These calculated values have been blurred a little, so none is exact

approximate DFT-HSE06 run on B1 magnesia, pair made of Ga incorporated on the Mg sublattice and F incorporated on the O sublattice finished: binding energy of the complex for F_O⁺ + Ga_Mg⁺ -> (F_O-Ga_Mg)²⁺ (isolated defects minus complex) = -0.94 eV
approximate DFT-HSE06 run on diamond cubic silicon (Fd-3m), pair made of the Cr interstitial and substitutional Ga finished: binding energy of the complex for E_F at the CBM (isolated defects minus complex) = 0.78 eV